Learned estimates of DFT results for known or invented materials (not first-principles results).

ML-r2SCAN+U+rVV10 gives Fr2IrCl5 (No. 53) a m*$_{h}$,∥c of 8 m₀. ML-r²SCAN predicts that Na$_{2}$Bi$_{5}$BrO$_{11}$ (P4/mbm, no. 127) has a m*$_{h}$,∥c of 1.8 m₀. ML-r²SCAN gives TlIn(BO$_{3}$)$_{2}$ (R$\bar{3}$, no. 148) a m*$_{h}$,∥c of 3 m₀. ML-r2SCAN+rVV10 gives Bi$_{2}$AgInS$_{5}$ (Cmc2$_{1}$, no. 36) a m*$_{h}$,∥c of 1.5 m₀.